These calculated values have been blurred a little, so none is exact

When the nearest-neighbour pair of interstitial H and Zr substituting for Sc in bixbyite Sc2O3 is calculated with approximate HSE06, the binding energy (positive if they attract) (between neutral defects) is 3.54 eV.

When a complex of an Al_B substitution and C on the N site in bulk hexagonal BN is calculated with approximate HSE06 (remark: some electrons of Al_B(-2) may be the host's own), the binding energy (Fermi level at the conduction band's bottom) is -0.92 eV.

When Zn at a site normally held by Al immediately neighbouring the N monovacancy in wurtzite AlN is calculated with approximate HSE06, the binding energy of the pair in charge state +2 is 2.79 eV.

When a complex of Sb at a Ge site and a missing Ge atom in rutile GeO2 is calculated with approximate HSE06 (remark: v_Ge(-4) may not be converged; v_Ge can rearrange into a lower defect), the energy released by the reaction Sb_Ge(+1) + v_Ge(-4) → Sb_Ge–v_Ge(-3) is 1.91 eV.

We ran approximate HSE06 on the first-neighbour pair formed by C substituting for S and a single Cl atom replacing S in 2H-MoS2 and found that its binding energy (positive if they attract) (Fermi level at the valence band's top) is -0.08 eV.

We ran approximate HSE06 on zirconium substituting for lanthanum paired with a missing oxygen atom in A-La2O3 and found that its binding energy of the complex formed via Zr_La(-1) + v_O(-2) → Zr_La–v_O(-3) is 0.59 eV.

When the first-neighbour pair formed by As occupying one N site and the F-on-N substitution in wurtzite GaN (P63mc) is calculated with approximate HSE06, the reaction energy gain for As_N(0) + F_N(0) → As_N–F_N(0) is 1.45 eV.

When the first-neighbour pair formed by the S-on-O substitution and Hf substituting for Si in alpha-quartz SiO2 (P3221) is calculated with approximate HSE06 (remark: Hf_Si–S_O(+3) may not be converged; S_O(+2) may not be converged; the host may rearrange around S_O(+2)), the complex binding energy for total charge +3 is 2.7 eV.

When the Cl-on-S substitution next to Al substituting for Zn in zinc-blende ZnS is calculated with approximate HSE06 (remark: Al_Zn–Cl_S(+2) is lower with its parts further apart), the pair binding energy at total charge +2 is -0.82 eV.

We ran approximate HSE06 on the S_C-C_i complex in 4H-SiC (remark: S_C–C_i(-1) has rearranged away from the named sites) and found that its binding energy for E_F pinned at the conduction band's bottom is 2.01 eV.

When substitutional C on the As site with Sn at a site normally held by In as its nearest neighbour in CuAu-type InGaAs2 (an ordered alloy) is calculated with approximate HSE06, the equilibrium binding energy at the conduction band's bottom is 0.4 eV.

When a complex of Si replacing a Hf atom and Sr on the Hf site in Hf0.5Zr0.5O2 in hafnia's polar orthorhombic form, with Hf and Zr in alternate (001) planes is calculated with approximate HSE06 (remark: the host may rearrange around Si_Hf–Sr_Hf(0)), the binding energy in the neutral charge state is 1.5 eV.

We ran approximate HSE06 on the V_O defect immediately neighbouring the N_O substitutional defect in θ-Al2O3 (remark: a lower state of N_O–v_O(+2) may be missing) and found that its binding energy associated with N_O(0) + v_O(+2) → N_O–v_O(+2) is -0.03 eV.

We ran approximate HSE06 on substitutional S on the P site with one O atom in place of a host P atom as its nearest neighbour in zinc-blende GaP (remark: the host may rearrange around O_P–S_P(0)) and found that its neutral complex dissociation energy is 1.82 eV.

We ran approximate HSE06 on Fe on Ti's site next to a vacancy of O in tetragonal SrTiO3 (remark: sensitive to the host's soft mode; the perfect host can distort, which the reference lacks) and found that its binding energy of the complex formed via Fe_Ti(+1) + v_O(+2) + h⁺ → Fe_Ti–v_O(+4) is 0.33 eV.

We ran approximate HSE06 on the In_Zn-Li_Zn complex in zinc-blende ZnSe and found that its binding energy for all-neutral constituents is 2.96 eV.

We ran approximate HSE06 on the Se_P substitutional defect directly beside a single Be atom replacing In in zinc-blende InP and found that its pair binding energy for a Fermi level at the conduction band's bottom is 0.36 eV.

When a complex of nitrogen in place of one oxygen atom and substitutional yttrium on the zirconium sublattice in ZrSiO4 (I41/amd) is calculated with approximate HSE06, the binding energy, neutral complex from neutral partners is 1.75 eV.

When the nearest-neighbour pair of substitutional Al on the Ga site and a vacancy left by a missing O atom in beta-Ga2O3 (C2/m) is calculated with approximate HSE06, the binding energy with pair and constituents neutral is -0.41 eV.

We ran approximate HSE06 on Si substituting for Al immediately neighbouring the Te_As substitutional defect in zinc-blende AlAs and found that its binding energy associated with Si_Al(+1) + Te_As(+1) + 2 e⁻ → Si_Al–Te_As(0) is 0.79 eV.

When substitutional Nb on the Hf site next to Si on the Hf sublattice in monoclinic HfO2 is calculated with approximate HSE06, the binding energy associated with Nb_Hf(-1) + Si_Hf(-1) → Nb_Hf–Si_Hf(-2) is -0.17 eV.

We ran approximate HSE06 on the O vacancy next to a vacant O site in InGaZnO4 (P2/m) (an ordered alloy) (remark: v_O–v_O(+4) may not be converged) and found that its complex binding energy for total charge +4 is -0.76 eV.

We ran approximate HSE06 on a hydrogen atom at an interstitial site beside lithium at a beryllium site in bromellite (BeO) and found that its complex binding energy, Li_Be(-1) + H_i(-1) → Li_Be–H_i(-2) is -0.14 eV.

When a vacancy of N next to a vacancy of Si in β-Si3N4 (P63/m) is calculated with approximate HSE06 (remark: v_Si can rearrange into a lower defect), the E_B (neutral) is 5.34 eV.